Cu3Au(111) on LaScO3(010) (orthorhombic perovskite structure) was studied in ML-r²SCAN+rVV10 with HSE06 band edges, where its Schottky barrier to the conduction band equals 3.4 eV. The interchange of one Cs atom and one Au atom in CsRbCu2Au4S4 (No. 12) (charge: 0) was studied in ML-r²SCAN+rVV10, where its total energy change on exchanging the positions of two nearby atoms equals 2.0 eV. Within ML-r²SCAN+rVV10, a (100) slab of CuBi3 (No. 204) is found to have a workfunction of 4.2 eV. V(110) on Mo-ended MoB2(0001) (rhombohedral MoB2 structure) was studied in ML-r²SCAN+rVV10 (remark: this method failed a lab check), where its interfacial work of separation equals 5.6 J m⁻².